Estimated by a model fitted to DFT

Calculations on Ga migration by the interstitial mechanism in ZnSe in F-43m (zinc-blende, charge +1) with estimated DFT-HSE06 yield a migration barrier of 0.95 eV.

With ML-estimated DFT-HSE06, we obtain for a Ni–Fe defect pair (Ni_i–Fe_i) in monoclinic hafnium oxide (remark: shallow levels aren't counted) a charge-state transition level (+3/+2) referenced to the VBM of 2.05 eV.

Calculations on a Mn–S defect pair (Mn_i–S_O) in hafnon (hafnium silicate) with ML-predicted DFT-HSE06 yield an association energy (positive = bound) for neutral defects of 0.44 eV.

Calculations on Bi interstitial migration in beryllium oxide (BeO) in P63mc (wurtzite, charge state +3) with estimated DFT-HSE06 yield a migration barrier of 2.34 eV.

With estimated DFT-HSE06, we obtain for a Be–N defect pair (Be_i–N_O) in periclase (magnesium oxide) an association energy (positive = bound) for N_O^× + Be_i^•• -> (N_O–Be_i)^•• of 0.41 eV.

Calculations on an O–K defect pair (O_Al–K_Al) in θ-alumina in C2/m with ML-estimated DFT-HSE06 yield an association energy (positive = bound) for K_Al′′ + O_Al′′ -> (K_Al–O_Al)′′′′ of 0.05 eV.

Calculations on In on Hf's site next to interstitial Co in HfZrO4 in Pc (an ordered alloy) with surrogate DFT-HSE06 yield an association energy (positive = bound) for neutral defects of 3.93 eV.

With ML-predicted DFT-HSE06, we obtain for a Fe–vacancy defect pair (Fe_i–V_Si) in diamond cubic silicon an association energy (positive = bound) for V_Si′ + Fe_i^• -> (V_Si–Fe_i)^× of 2.1 eV.

With estimated DFT-HSE06, we obtain for Ta interstitial migration in scandium oxide (Sc2O3) in Ia-3 (bixbyite, charge state +2) a migration barrier of 2.49 eV.

With estimated DFT-HSE06, we obtain for a Li–As defect pair (Li_Ga–As_O) in beta-gallium oxide an association energy (positive = bound) for As_O^• + Li_Ga′′ -> (As_O–Li_Ga)′ of 1.5 eV.

With ML-DFT-HSE06, we obtain for a K–Cr defect pair (K_i–Cr_i) in zinc-blende Si0.5Ge0.5 in F-43m (modeled as an ordered alloy) (remark: shallow levels aren't counted) a charge-state transition level (+2/+1) referenced to the VBM of 0.42 eV.

With ML-predicted DFT-HSE06, we obtain for a F–Cd defect pair (F_i–Cd_Si) in alpha-quartz silica in P3221 (remark: shallow levels aren't counted) a charge-state transition level (0/−1) referenced to the VBM of 1.51 eV.